Estimated by a model fitted to DFT

crystal	space group	case	theory	result
4H-SiC	-	As on C's site next to interstitial Li	estimated HSE06	binding energy (positive if they attract) (Fermi level at mid-gap) -0.23 eV
HfZrO4	Pc	Zn occupying one Zr site paired with a vacancy left by a missing Zr atom at nearest-neighbour distance, an ordered alloy	ML-HSE06	reaction energy gain for Zn_Zr(0) + v_Zr(0) → Zn_Zr–v_Zr(0) 1.37 eV
HfO2	Pca21	Si at a site normally held by O with a single Ta atom replacing Hf as its nearest neighbour	ML-estimated HSE06	pair binding energy at total charge -4 0.63 eV
wurtzite GaN	P63mc	single K atom replacing Ga and the Li-on-Ga substitution side by side	surrogate HSE06	binding energy of the complex formed via K_Ga(-2) + Li_Ga(-2) → K_Ga–Li_Ga(-4) -1.49 eV
orthorhombic Si2N2O	-	single P atom replacing Si and a single Be interstitial side by side	ML-estimated HSE06	pair binding energy (P_Si(+1) + Be_i(+2) → P_Si–Be_i(+3)) -1.48 eV
wurtzite ZnO	P63mc	nearest-neighbor pair of K replacing a Zn atom and C substituting for O	ML-estimated HSE06	E_B (neutral) 2.12 eV
wurtzite BeO	-	N on O's site next to interstitial Cl	ML-estimated HSE06	energy lowering upon pairing, N_O(+1) + Cl_i(+1) → N_O–Cl_i(+2) 1 eV
w-AlN	-	O_N-Li_i pair	ML-HSE06	stabilization energy of the pair in O_N(+1) + Li_i(+1) → O_N–Li_i(+2) -0.7 eV
diamond	-	interstitial C next to interstitial Na	ML-HSE06	binding energy of the 0 complex 3.21 eV
zinc-blende InP	-	extra, interstitial Fe atom next to an extra, interstitial O atom	surrogate HSE06	defect-pair binding energy for Fe_i(0) + O_i(0) → Fe_i–O_i(0) 0.33 eV
zinc-blende GaSb	-	Ag substituting for Ga and one Ga atom in place of a host Sb atom side by side	ML-estimated HSE06	binding energy with the Fermi level at the valence band's top 0.8 eV
In0.5Ga0.5As, with In and Ga in alternate (001) planes (the real alloy is mostly random)	-	Na on Ga's site next to Y on Ga's site	ML-predicted HSE06	binding energy (positive if they attract) (Na_Ga(0) + Y_Ga(0) → Na_Ga–Y_Ga(0)) 0.1 eV